# Output of a DFT surrogate for real and hypothetical materials (not simulated directly)

Q: What does ML-r²SCAN give for Sn2NiIn5 in Cmcm?
A: The interband ε2 (0.75 eV) is 113.

Task: estimate the ML-r2SCAN+rVV10 result for Ta2Mo7S2 in I4/mmm.
Answer: interband ε2 (0.75 eV) 49.0

Task: estimate the ML-r²SCAN result for Y4MgIn3 in Pmm2.
Answer: interband ε2 (0.75 eV) 35.7

Task: estimate the ML-r²SCAN result for Rh4Cu2GaGe in P4/mmm.
Answer: interband ε2 (0.75 eV) 23.2

Q: What does ML-r²SCAN give for CaMgMnGe2 in I-4m2?
A: The interband ε2 (0.75 eV) is 14.1.

Q: What does ML-r²SCAN give for TiW4 in R-3?
A: The interband ε2 (0.75 eV) is 49.2.

Task: estimate the ML-r²SCAN result for Sc2Zr3Ru2 in C2/m.
Answer: interband ε2 (0.75 eV) 48.9

Task: estimate the ML-r2SCAN+rVV10 result for LaGeNbSe5 in I-4m2.
Answer: interband ε2 (0.75 eV) 4.82

Task: estimate the ML-r2SCAN+rVV10 result for Ti7Nb2Sn8Au7S25 in Pm.
Answer: interband ε2 (0.75 eV) 9.9

Q: What does ML-r²SCAN give for HfPd6Ge5 in Cmmm?
A: The interband ε2 (0.75 eV) is 55.

Q: What does ML-r²SCAN give for CaRh4Ga6 in I-42m?
A: The interband ε2 (0.75 eV) is 61.

Task: estimate the ML-r2SCAN+rVV10 result for PbGeAs2 in I-42d.
Answer: interband ε2 (0.75 eV) 6.1

Task: estimate the ML-r²SCAN result for WFe3Ga2 in P4/mmm.
Answer: interband ε2 (0.75 eV) 46.0

Q: What does ML-r2SCAN+rVV10 give for LaGaBi2 in P4/mmm?
A: The interband ε2 (0.75 eV) is 60.

Task: estimate the ML-r²SCAN result for Zr2PtNb3 in R-3m.
Answer: interband ε2 (0.75 eV) 64

Q: What does ML-r²SCAN give for Ca3YInAu3 in P4/mmm?
A: The interband ε2 (0.75 eV) is 47.4.

Q: What does ML-r²SCAN give for TiTe2Zn in P4mm?
A: The interband ε2 (0.75 eV) is 13.1.

Task: estimate the ML-r²SCAN result for Rh4AgCu5 in P4/mmm.
Answer: interband ε2 (0.75 eV) 69

Q: What does ML-r²SCAN give for Ti5TaC6 in C2/m?
A: The interband ε2 (0.75 eV) is 7.6.

Q: What does ML-r²SCAN give for La5Zr5Fe8AgAu in P4/mmm?
A: The interband ε2 (0.75 eV) is 50.8.

Task: estimate the ML-r²SCAN result for SrMgCu in P-62m.
Answer: interband ε2 (0.75 eV) 51

Q: What does ML-r²SCAN give for Al3GaSb in P21/m?
A: The interband ε2 (0.75 eV) is 94.

Task: estimate the ML-r²SCAN result for ordered Ga0.5Al0.5Sn in I4/mmm.
Answer: interband ε2 (0.75 eV) 72

Q: What does ML-r²SCAN give for Al3NbMn4 in Pmmm?
A: The interband ε2 (0.75 eV) is 38.7.

Task: estimate the ML-r²SCAN result for Sc4Pt7Ge6 in Im-3m.
Answer: interband ε2 (0.75 eV) 24.2

Task: estimate the ML-r²SCAN result for YMo2In2 in Pmmn.
Answer: interband ε2 (0.75 eV) 33.2

Q: What does ML-r²SCAN give for Y2MgO2 in P4/mbm?
A: The interband ε2 (0.75 eV) is 15.1.

Task: estimate the ML-r²SCAN result for Pd4GaZr in C2/m.
Answer: interband ε2 (0.75 eV) 35.5

Q: What does ML-r²SCAN give for Ba4Ag2Zn in I4/mmm?
A: The interband ε2 (0.75 eV) is 29.2.

Q: What does ML-r²SCAN give for V8Cu2In in P4/mmm?
A: The interband ε2 (0.75 eV) is 46.2.

Q: What does ML-r²SCAN give for YNi4Zn in Cmmm?
A: The interband ε2 (0.75 eV) is 53.

Q: What does ML-r²SCAN give for ordered Ba0.25Ca0.75Pt2 in R3m?
A: The interband ε2 (0.75 eV) is 30.6.